All values below are estimates from a machine-learned model of what the named method would give, not calculations or measurements. Some random noise has been added.

This section concerns an interstitial F atom at an interface site in the amorphous Ba0.8La0.2O1.1/Si(001) stack (remark: an idealized interface; a learned potential made the glass), whose dopant segregation energy (positive if the dopant prefers the semiconductor interior to every interface site) in ML-estimated r2SCAN is about -3.1 eV.
[ML-estimated HSE06] The binding energy (cost of moving the two defects far apart, all species neutral) for an interstitial S atom as a nearest neighbour of Si substituting for Sn in SnO2 (P42/mnm) is 1.8 eV.
For a system consisting of an extra Ti atom between lattice sites trapped by the Sb3V cluster in silicon, the ML-estimated HSE06 incremental binding energy (separate cluster and interstitial minus the combined complex, all neutral) is about 2.13 eV.
In the ML-estimated HSE06 description of the nearest-neighbour pair of Nb on the Hf sublattice and a vacancy left by a missing Hf atom in HfO2 (P21/c), the neutral binding energy (referenced to the two isolated neutral defects, positive if pairing is favoured) is 4.37 eV.
Our ML-estimated r2SCAN estimate of the segregation energy (minimum dopant energy over interface sites minus its energy within the semiconductor) for the Ta/Ge(111) heterointerface hosting Ag at an interstitial site (remark: an idealized interface) is -1.3 eV.
In ML-estimated HSE06, the pair binding strength (energy by which the neutral pair lies below its separate neutral constituents) associated with a defect pair in Si with the Pd_i defect next to interstitial Cl is about 0.64 eV.
At the ML-estimated HSE06 level, the pair binding energy (neutral charge states, negative if unbound) for an extra Hf atom between lattice sites and substitutional Ni on the Ge site on neighbouring sites in SiGe, ordered as zinc blende (the real alloy is random) is about 2.48 eV.
The neutral-pair binding energy for the nearest-neighbour pair of a single Mg atom replacing Si and Ag at an interstitial site in silicon, according to ML-estimated HSE06, is 2.2 eV.
System: the first-neighbour pair formed by an empty W lattice site and the Mg-on-W substitution in monolayer WSe2; functional: ML-estimated HSE06; pair binding strength (energy by which the neutral pair lies below its separate neutral constituents): 0.4 eV.
The table lists the ML-estimated HSE06 pairwise binding energy for a pair of adjacent defects in AlAs comprising the B-on-Al substitution and Li on the Al sublattice (remark: all defects neutral) as 0.4 eV.
For a defect pair in 3C-SiC with Li substituting for Si next to a single P atom replacing Si (remark: all defects neutral), ML-estimated HSE06 gives the binding energy as 2.5 eV.
In ML-estimated r2SCAN, the segregation energy (negative when the best interface site is more stable than a site inside the semiconductor) associated with an interface between Sn (white tin) and Ge(111) containing interstitial Mo (remark: an idealized interface) is -1.5 eV.
